# Properties predicted by machine learning for possibly hypothetical materials (not simulated directly)

According to ML-DFT (r2SCAN), orthorhombic Ge15MoO48Pb16 (#42) has a volume of 14 Å³/atom. At the ML-DFT (r2SCAN) level, cubic AlS3Sr4 (#221) shows a volume of 29 Å³/atom.